Crystal, Space group, Case, Theory, Result
ScRh₃/AlP(110) stack, -, -, ML-r2SCAN, interface energy -0.2 J m-2
Na₅TlF₈(017), "Immm, no. 71", from the bulk band edges, ML-HSE06, ionization potential (IP) 8.5 eV